Surrogate-model predictions

{"formula": "Pm-3m SrMg(111) on Pm-3m YZn(100)", "xc": "ML-estimated r2SCAN+rVV10", "work of separation W_sep [J/m²]": 1.8}
{"formula": "P6₃/mmc Re(101̄0) with a Fm3̄m YP(100) overlayer", "xc": "ML-estimated r2SCAN+rVV10", "work of separation W_sep [J/m²]": 2.9}
{"formula": "P-6m2 ZrTe(10-10) on P4/mmm MnIr(112)", "xc": "ML-estimated r2SCAN+rVV10", "work of separation W_sep [J/m²]": 1.9}
{"formula": "R3̄ CaSnO₃(101̄4) with a Fm3̄m Co₂MnSi(110) overlayer", "xc": "ML-estimated r2SCAN+rVV10", "remark": "this method failed a lab check: work of separation", "work of separation W_sep [J/m²]": 1.7}